| compound | space group | method | room-temperature resistivity [micro-ohm cm] |
|---|---|---|---|
| Fe1 Hf1 Si3 | Cmmm, No. 65 | ML-r2SCAN meta-GGA | 54 |
| Fe6 Ge6 Nb1 | P6/mmm, No. 191 | ML-DFT (PBEsol) | 138 |
| Cr3 Ga9 Pt2 V4 Y3 | Cmmm, No. 65 | ML-PBEsol + spin-orbit coupling | 111 |
| B3 C3 La2 Rh4 | P6̄2c, No. 190 | ML-r2SCAN meta-GGA | 42.2 |
| SrPtSi3 | I4mm | ML-PBEsol + spin-orbit coupling | 22.2 |
| Be1 Ce6 O12 | R3̄, No. 148 | ML-r2SCAN meta-GGA | 136 |
| N6 Sc3 Sn5 | Immm, No. 71 | ML-r2SCAN meta-GGA | 45.3 |
| Mo1 Rh1 S4 | P6₃/mmc, No. 194 | ML-r2SCAN meta-GGA | 102 |
| Hf2 Se1 Si1 | P6₃/mmc, No. 194 | ML-PBEsol + spin-orbit coupling | 23.3 |
| SrAl2In2Ga2 | Pma2 | ML-r2SCAN meta-GGA | 24.0 |
| Al3 O4 Rh1 Sc3 | I4/mmm, No. 139 | ML-DFT (PBEsol) | 25.0 |
| Sb3 Ti5 Zn1 | Cmmm, No. 65 | ML-r2SCAN meta-GGA | 62 |
| Mo2 N9 Ti6 Zr3 | P4̄, No. 81 | ML-r2SCAN meta-GGA | 54 |
| La5 Mn1 S4 | Pm, No. 6 | ML-DFT (PBEsol) | 108 |
| Ni9Sc7Ga2 | P-62m | ML-r2SCAN meta-GGA | 40.3 |
| Al6 Au4 Rh3 Si1 Zr3 | Fm3̄m, No. 225 | ML-DFT (PBEsol) | 51 |
| As1 Sb3 Zr5 | P6₃/mcm, No. 193 | ML-r2SCAN meta-GGA | 81 |
| Al2 Zr3 | Pnma, No. 62 | ML-DFT (PBEsol) | 129 |
| Cr7 Se8 Ti1 | C2/m, No. 12 | ML-r2SCAN meta-GGA | 140 |
| Fe4 Ga1 Sb3 | P6₃/mmc, No. 194 | ML-r2SCAN meta-GGA | 54 |
| B4 Bi2 Zr3 | P3̄m1, No. 164 | ML-DFT (PBEsol) | 20.9 |
| Ni5PTe2 | I4/mmm | ML-r2SCAN meta-GGA | 31.9 |
| Sn1 Te1 Zn1 | F4̄3m, No. 216 | ML-DFT (PBEsol) | 42.0 |
| N1 O1 Zr6 | P3̄1c, No. 163 | ML-r2SCAN meta-GGA | 124 |